Estimated by a model fitted to DFT

Formula	System	Method	Binding energy (positive if they attract) (C_Hf(0) + Si_O(-2) → C_Hf–Si_O(-2)) [eV]
baddeleyite-type HfO2	carbon substituting for hafnium adjacent to silicon substituting for oxygen	estimated HSE06	3.58